A fitted model's guesses for materials that may not exist.

ML-r2SCAN with HSE06 band edges run on SrMg3SiN4 in I41/a, In on Mg's site, in the growth that favours it most (remark: further charges may be stable) finished: formation energy with Fermi level in mid gap = 0.7 eV
ML-r2SCAN+rVV10 run on CdSO4 in I-4 finished: bulk modulus = 23 GPa
ML-HSE06 run on SrCaAuGe in F-43m finished: predicted band gap = 0.0 eV
ML-r2SCAN+rVV10 run on amorphous AlSiLaOx (Al:Si:La = 74:13:13) (remark: a learned potential made the glass) finished: density = 3.6 g/cm³
ML-r2SCAN with HSE06 band edges run on Al2Ge2O7 in C2/c, Fe on Al's site (remark: further charges may be stable) finished: transition level above valence band (0/-1) = 4.5 eV
ML-r2SCAN+rVV10 run on CoMo2Te4 in P21/m finished: formation energy = -0.2 eV per atom
ML-DD-RSH-CAM run on Ag2SnSeS2 in Imm2, F on S's site (remark: further charges may be stable) finished: transition level above valence band (0/-1) = 1.0 eV
ML-r2SCAN with hybrid band edges run on Ge0.7Ta0.3O2.15 in contact with GaN (remark: a learned potential made the glass; this method failed a lab check) finished: electron barrier = 1.4 eV
ML-r2SCAN with HSE06 band edges run on GaN (10-10)–NbCrN interface (remark: this method failed a lab check) finished: electron barrier = 0.8 eV
ML-HSE06 run on ZrTaN3 in Ibca, interstitial N (remark: further charges may be stable) finished: transition level above valence band (0/-1) = 1.2 eV
ML-r2SCAN run on LaCoBN in P4/nmm, neutral N vacancy, N-rich finished: formation energy = 2.8 eV
ML-PBEsol run on ReFeNi2 in Amm2 finished: bulk modulus = 275 GPa
ML-r2SCAN run on NaBaAgH4 in P3m1 finished: mean electron effective mass = 0.7 electron masses
ML-PBEsol run on Mo5Mn5Si6 in Pbcn finished: bulk modulus = 243 GPa
ML-r2SCAN run on amorphous AlSiSrScOx (Al:Si:Sr:Sc = 53:35:6:6) (remark: a learned potential made the glass) finished: predicted gap with tail states = 4.4 eV
ML-r2SCAN+rVV10 run on AgMg (110)/rock salt-type CaO (110) interface (remark: this method failed a lab check) finished: work of separation = 1.5 J/m²